{"formula": "yttrium bismuth germanide (Y3BiGe2)", "sg": "Cmmm", "case": "(100) surface", "xc": "ML-r2SCAN", "work function Φ [eV]": 4.0}
{"formula": "YPdIn2", "sg": "Cmcm", "xc": "ML-r2SCAN+rVV10", "K0 [GPa]": 94}
{"formula": "palladium platinum bismuth phosphide (PdPt7Bi2P2)", "sg": "I4/mmm", "case": "(100) surface", "xc": "ML-r2SCAN", "surface energy σ [J/m²]": 1.1}
{"formula": "Zr2ON2", "sg": "C2/m", "case": "interstitial Cu", "xc": "an ML model of the study of a defect (r2SCAN, against HSE06's band edges)", "remark": "further charges may be stable", "formation energy of the defect with the Fermi level at mid-gap, under growth conditions that favour it [eV]": 1.8}
{"formula": "CaPdF6(01-12) with a HgI2(001) overlayer", "xc": "ML-r2SCAN+rVV10 with HSE06 band edges", "barrier height for holes going from HgI2 to CaPdF6 [eV]": 3.4}
{"formula": "AsSiTe3", "sg": "R-3", "case": "neutral As vacancy, As-rich", "xc": "ML-r2SCAN+rVV10", "formation energy E_f [eV]": 0.9}
{"formula": "intermetallic ZrScAl3Ag", "sg": "P-3m1", "xc": "ML-r2SCAN", "K0 [GPa]": 106}
{"formula": "Mn", "sg": "I-43m", "case": "single rhodium impurity atom", "xc": "ML-r2SCAN", "heat of solution ΔH_sol from the pure element [eV]": -1.1}
{"formula": "Ca3Fe2O5F2", "sg": "I4/mmm", "xc": "ML-r2SCAN+U", "K0 [GPa]": 125}
{"formula": "Al3InGa3BiO12", "sg": "C2", "case": "point defect V_In×, μ_In at the In-rich limit", "xc": "ML-r2SCAN", "formation energy E_f [eV]": 7.7}
{"formula": "PbSe(110) with a CaMg2Sb2(0001) overlayer", "xc": "ML-r2SCAN+rVV10 with HSE06 band edges", "barrier height for holes going from CaMg2Sb2 to PbSe [eV]": 0.5}
{"formula": "InGa2", "sg": "Cmmm", "xc": "ML-r2SCAN", "free-carrier plasma frequency [eV]": 9.6}
{"formula": "a-GaPO3/1L-WSe2 gate stack", "xc": "ML-r2SCAN with hybrid band edges", "remark": "a learned potential made the glass; this method failed a lab check", "ΔEc (GaPO3 relative to WSe2) [eV]": 0.9}
{"formula": "intermetallic AlCu2Au5 (001) surface", "sg": "P4/mmm", "xc": "ML-r2SCAN", "surface energy σ [J/m²]": 1.1}
{"formula": "Hf5Ti3Sn2Ge10O40", "sg": "P21/m", "xc": "ML-HSE06", "high-frequency relative permittivity": 3.7}
{"formula": "Nd3(BO3)2F3", "sg": "C2/c", "xc": "ML-r2SCAN", "remark": "without LO-TO splitting", "highest Γ-point phonon frequency [cm^-1]": 1348}
{"formula": "CaAuGe", "sg": "P63/mmc", "case": "(10-12) surface", "xc": "ML-r2SCAN+rVV10", "surface energy σ [J/m²]": 0.9}
{"formula": "HfTeMo2O10", "sg": "P21/c", "xc": "ML-r2SCAN+rVV10", "valence-band hole effective mass [m₀]": 5}
{"formula": "FeNb on amorphous Al2O3", "xc": "ML-r2SCAN", "remark": "a learned potential made the glass", "unrelaxed work of separation [J/m²]": 2.6}
{"formula": "In0.3125Ga0.6875As/ZnS0.4375Se0.1875Te0.375 on GaAs(001)", "xc": "ML-HSE06+SOC", "remark": "this method failed a lab check", "barrier height for holes going from In0.3125Ga0.6875As to ZnS0.4375Se0.1875Te0.375 [eV]": 0.6}
{"formula": "NiAl(110)/N-terminated tungsten carbide-type TaN(0001) interface", "xc": "ML-r2SCAN+rVV10", "remark": "this method failed a lab check", "W_sep [J/m²]": 3.7}
{"formula": "intermetallic La5Ta35Zn2Cu14", "sg": "P21/c", "xc": "ML-r2SCAN", "free-carrier plasma frequency [eV]": 2.1}
{"formula": "largely disordered WOs on a-ZrO2", "xc": "ML-r2SCAN", "remark": "a learned potential made the glass", "unrelaxed work of separation [J/m²]": 3.2}
{"formula": "CrS", "sg": "P63/mmc", "xc": "ML-r2SCAN", "remark": "without LO-TO splitting", "highest Γ-point phonon frequency [cm^-1]": 328}